Machine-learning estimates, not calculations

Calculations on B on Hf's site next to Si on Hf's site in monoclinic HfO2 (P21/c) with ML-estimated HSE06 (remark: shallow levels aren't counted) yield a +3/+2 level, VBM-referenced of 0.09 eV.